1. Ca3Ni2Zn2P4 in P-3m1: ML-r2SCAN meta-GGA magnetisation 0.03 T
2. tetragonal MnIr₄Ga₅ in P4/mmm: ML-r2SCAN meta-GGA unscreened plasma energy of free electrons 4.1 eV
3. triclinic barium metasilicate in P1, Br_O center, at the chemical potential limit most favorable to the defect: ML-r²SCAN with HSE06 band edges (remark: further charges may be stable) formation energy with Fermi level at valence band top (charge +1) -1.3 eV
4. hexagonal Y₂TiInN₂ in P6₃/mmc: ML-r2SCAN meta-GGA cohesive energy 5.6 eV/atom
5. hexagonal Pd₂AgAu₅ in P6₃mc: ML-r2SCAN meta-GGA predicted band gap with spin-orbit coupling 0.0 eV
6. benavidesite (Pb₄MnSb₆S₁₄): ML-r2SCAN meta-GGA distance to the next conduction band of its spin 0.0 eV
7. monoclinic Cs₂NaFe₂CoF₁₂ in P2/m: ML-r²SCAN+U distance to the next valence band of its spin 0.01 eV
8. trigonal Ba₆PtAgPd in P312: ML-r2SCAN meta-GGA cohesive energy 3.2 eV/atom